Properties predicted by machine learning for known or invented materials (not first-principles results).

Compound & Space group & Method & Result \\
\hline
trigonal Ac$_{4}$BeBr$_{16}$Sn & No. 156 & ML-r2SCAN+rVV10 & cohesion energy calculated with SO coupling 3.88 eV/atom \\
triclinic CsGe$_{3}$Li$_{2}$Na$_{3}$O$_{9}$ & No. 1 & ML-DFT-r2SCAN & largest piezoelectric shear constant d 15.6 pC/N \\
hexagonal B$_{2}$Mn$_{3}$Sc & No. 191 & ML-DFT-r2SCAN & average interband ε₂ between 800 and 2500 nm 29.8 \\
RbNdSiS4 & P21 & ML-DFT-r2SCAN & highest piezoelectric harvester figure of merit 0.44 GPa \\